Approximate values from a learned model for known or invented materials.

Calculations on Mg₂Pd₃S₈ (space group C2/m, #12) with ML-r2SCAN+rVV10 yield a volumetric mass density of 4.0 g cm⁻³. Calculations on Nb₄AlC₂Si (space group P-6m2, #187) with ML-r2SCAN yield a volumetric mass density of 6.6 g cm⁻³. Calculations on ZrI (space group P-6m2, #187) with ML-r2SCAN yield a volumetric mass density of 6.5 g cm⁻³. With ML-r2SCANh, we obtain for ScLa₇Al₂₄N₃₂ (space group Cm, #8) a volumetric mass density of 4.4 g cm⁻³. Calculations on Tl₂Te₃ (space group Pbam, #55) with ML-r2SCAN+rVV10 yield a volumetric mass density of 7.7 g cm⁻³. Calculations on Mn₂IrGe₅ (space group P-3m1, #164) with ML-r2SCAN yield a volumetric mass density of 8.2 g cm⁻³. With ML-r2SCAN, we obtain for WSnRuPt (space group Pmmm, #47) a volumetric mass density of 15 g cm⁻³. Calculations on NaFrAl₂O₄ (space group P2/m, #10) with ML-r2SCAN yield a volumetric mass density of 5.1 g cm⁻³. Calculations on Mg₅Rh₆Si (space group Cmmm, #65) with ML-r2SCAN yield a volumetric mass density of 7.5 g cm⁻³. With ML-r2SCAN+rVV10, we obtain for CrSn₃Te₄ (space group Cmmm, #65) a volumetric mass density of 6.4 g cm⁻³. With ML-r2SCAN+rVV10, we obtain for Rb₂PbZrS₄ (space group C2/c, #15) a volumetric mass density of 4.5 g cm⁻³. With ML-r2SCAN+rVV10, we obtain for ordered Ba₂.₆₂₅Sr₀.₃₇₅Sb₂ (space group Pc, #7) a volumetric mass density of 5.1 g cm⁻³. Calculations on YPd₃Ge (space group Imma, #74) with ML-r2SCAN yield a volumetric mass density of 8.7 g cm⁻³. With ML-r2SCAN, we obtain for ThMgRh₂ (space group Fm-3m, #225) a volumetric mass density of 10 g cm⁻³. With ML-r2SCAN+U, we obtain for K₄Cr₃CoO₈ (space group Cm, #8) a volumetric mass density of 4.2 g cm⁻³. With ML-r2SCAN, we obtain for SrTi₄GePt₂O₁₅ (space group P2/c, #13) a volumetric mass density of 6.1 g cm⁻³.